Cu₂SrBaS₃ (C2, monoclinic); ML-r2SCAN; estimated band gap: 1.46 eV
Ru₂VHf₄Na₅O₁₈ (P1̄, triclinic); ML-r2SCAN+rVV10; estimated band gap: 0.92 eV
I-42d CuInSe2(110) on F-43m ZnS(110); ML-r2SCAN+rVV10 with HSE06 band edges; valence offset (film less substrate): 1.24 eV
IrCo₂Sc₅ (I4/mcm, tetragonal), (001) slab; ML-r2SCAN; adsorption energy of CH3 by r2SCAN: -0.17 eV
Pnma Sb2Se3(100) on Fm-3m CaF2(111); ML-r2SCAN+rVV10 with HSE06 band edges; valence offset (film less substrate): 4.23 eV
Ga₆Al₅Ac₂N₁₃ (Cmc2₁, orthorhombic); ML-r2SCAN; electronic permittivity by r2SCAN: 5.45
Cu2ZnSiTe4 (I-42m), (001) surface, from the bulk band edges; ML-HSE06; ionization energy: 4.76 eV
Ca4Hf6Mg2Zr12C21 (Cm); ML-r2SCAN; shear modulus: 116 GPa
BiIn₃Ca₆Te₆S₅ (P1̄, triclinic); ML-r2SCAN and r2SCAN+rVV10; electronic permittivity: 7.47
ordered NiMo₀.₂₅W₁.₇₅O₇ (P2₁/m, monoclinic); ML-r2SCAN (remark: without LO-TO splitting); top optical phonon: 1017 cm-1
CaZnSnBr6 (P312); ML-HSE06; estimated band gap: 3.43 eV
Cu₃Au(111) on NaF(001); ML-r2SCAN+rVV10 (remark: this method failed a lab check); work of separation: 0.38 J/m²